Predictions of a model fitted to DFT for known or invented materials (not first-principles results).

## AlZn3Hg2BiSe8 [I-4]
ML-r2SCAN+rVV10 shifted to the HSE06 gap results
onset of direct absorption at 1 per μm: 1.6 eV

## CsRbGa2H8 [R-3]
ML-r2SCAN shifted to the HSE06 gap results
onset of direct absorption at 1 per μm: 6.3 eV

## HfZrNb2N4 [P2/m]
ML-r²SCAN results
reflectance (633 nm): 83 %

## SrGa2Se4 [Fddd]
ML-r2SCAN shifted to the HSE06 gap results
refractive index at 589 nm: 2.5